According to ML-r2SCAN+rVV10, BaAg3Sb2 [C2/m, #12] has a plasma frequency of 2.44 eV.

According to ML-r2SCAN, W2In [I4/mmm, #139] has a plasma frequency of 4.75 eV.

At the ML-r2SCAN level, MnPd6Sb [P4/mmm, #123] shows a plasma frequency of 3.70 eV.

At the ML-r2SCAN level, Te2Au6Sn [P-3m1] shows a plasma frequency of 4.47 eV.